Compound	Space group	Theory	Bulk modulus [GPa]
Mg3Zn2In	P4/mmm	ML-r2SCAN	51.4
C$_{14}$H$_{18}$O$_6$	No. 2	ML-r2SCAN+rVV10	14.6
Al$_4$Pd$_5$Ir$_9$Mn$_8$	No. 123	ML-r2SCAN	200
IrMnZnO$_6$	No. 148	ML-r2SCAN+U	162
Fe$_3$ZrHfB$_9$	No. 47	ML-r2SCAN	243
Ni$_5$Sc$_6$Gd$_6$La$_3$	No. 224	ML-r2SCAN	50.2
ScMg$_4$Eu$_5$	No. 123	ML-r2SCAN	25.2
Zn$_3$Pd$_2$Sc$_2$	No. 12	ML-r2SCAN	109
RhPd$_2$CuNaCs$_2$Te$_6$	No. 1	ML-r2SCAN+rVV10	27.9
Sr2Ag5Al5	Amm2	ML-r2SCAN	70
CrInTeO$_6$	No. 150	ML-r2SCAN	185
La3Y2Pd2	C2/m	ML-r2SCAN	43.3
Li$_4$AsH	No. 36	ML-r2SCAN+rVV10	33.4
Ni2Zn2Ge	P-3m1	ML-r2SCAN	143
InGaCu$_2$Se$_4$	No. 82	ML-r2SCAN+rVV10	69
Ga$_2$In$_3$Mg$_2$	No. 2	ML-r2SCAN	47.5
PdSr$_2$H$_4$	No. 1	ML-r2SCAN+rVV10	44.3
In$_6$Zn$_3$Ca$_5$N$_2$F$_{20}$	No. 2	ML-r2SCAN	63
HfV26N27	Fm-3m	ML-r2SCAN	300
MgZr21Zn3Ni3Au2	P4/mmm	ML-r2SCAN	108
Pd$_4$SnTa$_2$Mg$_5$Hf$_2$	No. 156	ML-r2SCAN	113
V$_3$Ti$_2$N$_5$F$_5$	No. 12	ML-r2SCAN	132
V$_2$YO$_6$	No. 60	ML-r2SCAN+U	161
Ta4SiB3	Amm2	ML-r2SCAN	275